Approximate values from a learned model (not simulated directly)

[ML-r²SCAN] glassy Ti0.5Si0.5O2 (remark: a learned potential made the glass): formation energy = -2.95 eV/atom
[ML-r2SCAN+D3] glassy Ga0.09Ge0.08Sb0.04Te0.79 (remark: a learned potential made the glass): formation energy = 0.00 eV/atom
[ML-r²SCAN] glassy SiAlOxNy (Si:Al = 61:39, O:N = 87:13) (remark: a learned potential made the glass): formation energy = -2.69 eV/atom
[ML-r2SCAN+D3] glassy Ge0.26Te0.4Se0.34 (remark: a learned potential made the glass): formation energy = -0.04 eV/atom
[ML-r²SCAN] glassy Mg0.67Al0.22Ti0.11O1.22 (remark: a learned potential made the glass): formation energy = -2.93 eV/atom
[ML-r²SCAN] amorphous Al52Ga48 oxide (remark: a learned potential made the glass): formation energy = -2.70 eV/atom
[ML-r²SCAN] glassy MgAlOxNy (Mg:Al = 54:46, O:N = 88:12) (remark: a learned potential made the glass): formation energy = -2.68 eV/atom
[ML-r2SCAN+D3] glassy As0.18Te0.66Se0.16 (remark: a learned potential made the glass): formation energy = 0.10 eV/atom
[ML-r²SCAN] amorphous Y38As33Al29 oxide (remark: a learned potential made the glass): formation energy = -3.00 eV/atom
[ML-r²SCAN] amorphous As91Al9 oxynitride with 30% N (remark: a learned potential made the glass): formation energy = -1.43 eV/atom
[ML-r²SCAN] glassy Si0.87Y0.13O1.935 (remark: a learned potential made the glass): formation energy = -3.01 eV/atom
[ML-r²SCAN] amorphous Si56Ta44 oxide (remark: a learned potential made the glass): formation energy = -2.92 eV/atom
[ML-r²SCAN] glassy Si0.61Sc0.2La0.19O1.805 (remark: a learned potential made the glass): formation energy = -3.23 eV/atom
[ML-r²SCAN] glassy Si0.46Ta0.38Al0.1Sr0.06O2.08 (remark: a learned potential made the glass): formation energy = -2.98 eV/atom
[ML-r2SCAN+D3] amorphous As16S84 (remark: a learned potential made the glass): formation energy = 0.02 eV/atom
[ML-r²SCAN] glassy SiTiYOxNy (Si:Ti:Y = 76:21:3, O:N = 92:8) (remark: a learned potential made the glass): formation energy = -2.79 eV/atom
[ML-r2SCAN+D3] glassy Si0.11As0.31Te0.36Se0.22 (remark: a learned potential made the glass): formation energy = -0.01 eV/atom
[ML-r2SCAN+D3] glassy Ga0.1As0.05Te0.71S0.14 (remark: a learned potential made the glass): formation energy = -0.04 eV/atom
[ML-r²SCAN] glassy AlSnSrOxNy (Al:Sn:Sr = 50:40:10, O:N = 78:22) (remark: a learned potential made the glass): formation energy = -2.18 eV/atom
[ML-r2SCAN+D3] glassy Sb0.55Te0.28S0.17 (remark: a learned potential made the glass): formation energy = -0.03 eV/atom
[ML-r²SCAN] amorphous Al71Si29 oxynitride with 39% N (remark: a learned potential made the glass): formation energy = -2.27 eV/atom
[ML-r²SCAN] glassy Al0.46Si0.35Mg0.19O1.58 (remark: a learned potential made the glass): formation energy = -3.01 eV/atom
[ML-r²SCAN] glassy GaYLaOxNy (Ga:Y:La = 83:14:3, O:N = 72:28) (remark: a learned potential made the glass): formation energy = -2.00 eV/atom
[ML-r2SCAN+D3] glassy As0.1Sb0.11Te0.19Se0.6 (remark: a learned potential made the glass): formation energy = 0.01 eV/atom
[ML-r²SCAN] amorphous Si80Al20 oxide (remark: a learned potential made the glass): formation energy = -2.93 eV/atom
[ML-r²SCAN] amorphous Si69Sr31 oxynitride with 40% N (remark: a learned potential made the glass): formation energy = -2.28 eV/atom
[ML-r²SCAN] glassy SiAlOxNy (Si:Al = 64:36, O:N = 74:26) (remark: a learned potential made the glass): formation energy = -2.42 eV/atom
[ML-r2SCAN+D3] glassy Ga0.21Si0.12Se0.1S0.57 (remark: a learned potential made the glass): formation energy = -0.55 eV/atom
[ML-r2SCAN+D3] glassy Ga0.06As0.25Te0.69 (remark: a learned potential made the glass): formation energy = 0.07 eV/atom
[ML-r2SCAN+D3] glassy Al0.14Ge0.09As0.08Se0.69 (remark: a learned potential made the glass): formation energy = -0.30 eV/atom
[ML-r²SCAN] glassy Si0.86Ta0.09Al0.05O2.02 (remark: a learned potential made the glass): formation energy = -2.93 eV/atom
[ML-r²SCAN] amorphous S57Y35Sc8 oxynitride with 12% N (remark: a learned potential made the glass): formation energy = -2.66 eV/atom